Neural-network predictions (not first-principles results):

- I41md TaP(001) on I-43d Cu15Si4(100): ML-r2SCAN+rVV10 smallest cross-interface atomic separation 2.51 Å
- P6/mmm ScB2(10-11) on Fm-3m HfO2(110): ML-r2SCAN+rVV10 smallest cross-interface atomic separation 1.48 Å
- I-42d CuGaSe2(110) on I4/mcm CuAl2(211): ML-r2SCAN+rVV10 smallest cross-interface atomic separation 2.31 Å
- GeS (100) on LaCuOSe (100): ML-r2SCAN+rVV10 smallest cross-interface atomic separation 2.45 Å